Pnma Ni2Si(100) on P4/mbm Ta3B2(100) was studied in ML-r2SCAN+rVV10 (remark: this method failed a lab check), where its work of separation equals 5.44 J/m². barium titanate (100) (P4mm) on diiron boride (101) (I4/mcm) was studied in ML-r2SCAN+rVV10 (remark: this method failed a lab check), where its work of separation equals 2.17 J/m². hafnium diselenide (0001) (P-3m1) on gallium(II) sulfide (0001) (P6₃/mmc) was studied in ML-r2SCAN+rVV10 (remark: this method failed a lab check), where its work of separation equals 0.25 J/m². P63/mmc Ti(10-10) on Pm-3m VIr3(100), fit 3 was studied in ML-r2SCAN+rVV10 (remark: this method failed a lab check), where its work of separation equals 6.45 J/m².